Compound  Space group  Method  Remark  Result
Sn0.52Ti0.2Ge0.16In0.12O1.94 glass  -  ML-r2SCAN+rVV10  a learned potential made the glass  energy of formation -2.04 eV per atom
ScGaO3  R3, No. 146  ML-r²SCAN  -  hole effective mass m_h* 3.4 m_0